Machine-learning estimates, not calculations

We ran ML-estimated r2SCAN+rVV10 on Pnnm FeAs2(001)/4H SiC(0001)B and found that its work of separation (WoS) is 2.99 J/m².
When I4/mmm Bi2O2Te(103)/I4/mmm Bi2O2Se(103) is calculated with ML-estimated r2SCAN+rVV10, the work of separation (WoS) is 1.28 J/m².
When Fm-3m Yb(100) on Cmc21 Bi2GeO5(100) is calculated with ML-estimated r2SCAN+rVV10 (remark: this method failed a lab check: work of separation), the work of separation (WoS) is 2.57 J/m².
We ran ML-estimated r2SCAN+rVV10 on F-43m ZrCoBi(110)/R3c BiAlO3(11-20) and found that its work of separation (WoS) is 2.37 J/m².
We ran ML-estimated r2SCAN+rVV10 on P-43m Cu3TaSe4(100)/P-4m2 Si3Ge(110) [diamond structure (100)] and found that its work of separation (WoS) is 1.04 J/m².
When Pm-3m Ni3Ge(100)/Fm-3m Ni(111) is calculated with ML-estimated r2SCAN+rVV10, the work of separation (WoS) is 4.65 J/m².
We ran ML-estimated r2SCAN+rVV10 on I4/mmm Sr4As2O(001)/F-43m CdTe(110) and found that its work of separation (WoS) is 0.46 J/m².
When I4/mmm Bi2O2Se(112)/Pca21 Bi2MoO6(120) is calculated with ML-estimated r2SCAN+rVV10, the work of separation (WoS) is 0.65 J/m².
When P63/mmc Hf(10-10)/Fm-3m Rh(111) is calculated with ML-estimated r2SCAN+rVV10, the work of separation (WoS) is 5.51 J/m².
We ran ML-estimated r2SCAN+rVV10 on Pm-3n Mo3Ga(100)/Fd-3m Bi2Ru2O7(110) and found that its work of separation (WoS) is 3.89 J/m².
We ran ML-estimated r2SCAN+rVV10 on Zn(0001) on B-ended MoB2(0001) (rhombohedral MoB2 structure) (remark: this method has passed no lab check, and failed one on pairs that react) and found that its interfacial cleavage energy is 1.65 J/m².
When Fd-3m Si(100) on F-43m NbRuSb(100) is calculated with ML-estimated r2SCAN+rVV10, the work of separation (WoS) is 2.48 J/m².
When C2/c YNbO4(22-1)/Pmn21 Ag3AsS4(010) is calculated with ML-estimated r2SCAN+rVV10, the work of separation (WoS) is 0.72 J/m².
When Pnnm CrB4(100)/I41md NbAs(001) is calculated with ML-estimated r2SCAN+rVV10, the work of separation (WoS) is 5.3 J/m².
When P6/mmm LaZn5(0001)/I41/amd SrCu2O2(100) is calculated with ML-estimated r2SCAN+rVV10 (remark: this method failed a lab check: work of separation), the work of separation (WoS) is 1.62 J/m².
When Fm-3m PtIn2(111)/Fm-3m CaF2(110) is calculated with ML-estimated r2SCAN+rVV10 (remark: this method failed a lab check: work of separation), the work of separation (WoS) is 0.62 J/m².
We ran ML-estimated r2SCAN+rVV10 on Pnnm NiSb2(110)/Fm-3m ScS(100) and found that its work of separation (WoS) is 1.08 J/m².
When Pnma Cs2S(100)/P21/m HfS3(001) is calculated with ML-estimated r2SCAN+rVV10, the work of separation (WoS) is 0.37 J/m².
We ran ML-estimated r2SCAN+rVV10 on Pm-3m RbAu(110)/P-4m2 InGaAs2(001) [zincblende (100)] and found that its work of separation (WoS) is 0.88 J/m².
We ran ML-estimated r2SCAN+rVV10 on Pm-3m ScRh3(110)/P21/m PbTi3O7(100) (remark: this method failed a lab check: work of separation) and found that its work of separation (WoS) is 2.07 J/m².
When P63/mmc Ti2AlC(0001) on P6/mmm YGa2(10-11) is calculated with ML-estimated r2SCAN+rVV10, the work of separation (WoS) is 3.27 J/m².
When Pm-3m NiAl(110)/C2/m SrBi2O4(100) is calculated with ML-estimated r2SCAN+rVV10 (remark: this method failed a lab check: work of separation), the work of separation (WoS) is 0.46 J/m².
We ran ML-estimated r2SCAN+rVV10 on I4/mmm La2BiO2(101)/P6/mmm NbB2(10-11) and found that its work of separation (WoS) is 1.29 J/m².
We ran ML-estimated r2SCAN+rVV10 on P63/mmc Re(0001)/R-3m NiBr2(0001) (remark: this method failed a lab check: work of separation) and found that its work of separation (WoS) is 0.46 J/m².
When I-4 Ni3P(110)/Pnma Cr3C2(101) is calculated with ML-estimated r2SCAN+rVV10, the work of separation (WoS) is 3.45 J/m².
We ran ML-estimated r2SCAN+rVV10 on P6/mmm TaB2(10-11)/Pnma YAlO3(001) (remark: this method failed a lab check: work of separation) and found that its work of separation (WoS) is 1.58 J/m².
When Pnma Co2Si(101)/Im-3m Mo(110) is calculated with ML-estimated r2SCAN+rVV10, the work of separation (WoS) is 5.27 J/m².
We ran ML-estimated r2SCAN+rVV10 on I4/mcm Hf2Ge(211)/P6/mmm MgB2(0001) and found that its work of separation (WoS) is 5.32 J/m².
We ran ML-estimated r2SCAN+rVV10 on P4/mmm TaRu(101)/R-3m KLaTe2(11-20) (remark: this method failed a lab check: work of separation) and found that its work of separation (WoS) is 1.31 J/m².
When Pnma Ru2Si(001)/R-3c LaCuO3(01-12) is calculated with ML-estimated r2SCAN+rVV10, the work of separation (WoS) is 4.05 J/m².
When Fm-3m PbSe(111)/F-43m InAs(111)A is calculated with ML-estimated r2SCAN+rVV10, the work of separation (WoS) is 0.68 J/m².
We ran ML-estimated r2SCAN+rVV10 on P63/mmc Ti3Al(10-10)/P4/nmm BaZrN2(001) (remark: this method failed a lab check: work of separation) and found that its work of separation (WoS) is 1.15 J/m².